Surrogate-model predictions

monoclinic HfO2, nearest-neighbor pair of a P atom occupying a Hf site and substitutional Al on the Hf sublattice by ML-predicted HSE06 -> association energy for Al_Hf(-1) + P_Hf(-1) → Al_Hf–P_Hf(-2) 0.23 eV
β-Ga2O3, interstitial H next to interstitial Li by ML-predicted HSE06 -> binding energy for H_i(+1) + Li_i(+1) + 2 e⁻ → H_i–Li_i(0) 0.03 eV
theta-Al2O3 (space group C2/m), Na substituting for Al directly beside one Be atom in place of a host Al atom by ML-predicted HSE06 -> pair binding energy (Be_Al(-1) + Na_Al(-1) → Be_Al–Na_Al(-2)) 0.25 eV
InGaZnO4 (space group P2/m), Te_O-O_i complex, an ordered alloy by surrogate HSE06 -> complex binding energy, Te_O(0) + O_i(-2) → Te_O–O_i(-2) 0.65 eV
cubic ZnSe, nearest-neighbour pair of the C_Zn substitutional defect and the W_Zn substitutional defect by ML-HSE06 -> energy lowering upon pairing, C_Zn(+2) + W_Zn(+2) → C_Zn–W_Zn(+4) -0.98 eV
4H-SiC, S_C-Fe_i pair by ML-estimated HSE06 -> binding energy (positive if they attract) (between neutral defects) 0.57 eV
c-Si, complex of a carbon interstitial and a chromium atom at an interstitial site by surrogate HSE06 -> binding energy for E_F pinned at the valence band's top 0.99 eV
zinc-blende GaSb (space group F-43m), Ca on Ga's site next to Zn on Ga's site by surrogate HSE06 -> pair binding energy at total charge -2 -0.24 eV
α-quartz SiO2, P on Si's site next to Si on O's site by ML-estimated HSE06 -> binding energy (positive if they attract) (between neutral defects) 4 eV
wurtzite GaN, P_Ga-Ga_i pair by ML-predicted HSE06 -> fixed-charge binding energy for P_Ga(+2) + Ga_i(+3) → P_Ga–Ga_i(+5) -2.37 eV
bixbyite In2O3, substitutional Mn on the In site as a nearest neighbour of the Ga-on-In substitution by ML-HSE06 -> complex binding energy for total charge +2 0.1 eV
monoclinic ZrO2 (space group P21/c), F interstitial adjacent to substitutional S on the O site by estimated HSE06 -> Fermi-level-dependent binding energy at the host's own trapped hole's level 1.25 eV